These calculated values have been blurred a little, so none is exact

approximate HSE06 gives the vacancy–As complex (VSi–AsSi) in 4H-silicon carbide (remark: As_Si–v_Si can rearrange into a lower defect) a (-1/-2) thermodynamic transition level above the valence band edge of 2.12 eV.
approximate HSE06 gives Zn substituting for Sn (ZnSn) in rutile stannic oxide (space group P42/mnm, tetragonal) a (0/-1) thermodynamic transition level above the valence band edge of 1.31 eV.
approximate HSE06 predicts that the O–Hf complex (O_i–Hf_Y) in cubic yttria has a (-1/-2) thermodynamic transition level above the valence band edge of 5.4 eV.
approximate HSE06 gives the Sr–La complex (SrHf–LaHf) in ordered Hf0.5Zr0.5O2 (space group Pc, monoclinic) (ordered arrangement of the alloy atoms) (remark: the host may rearrange around La_Hf–Sr_Hf(-1)) a (-1/-3) thermodynamic transition level above the valence band edge of 1.35 eV.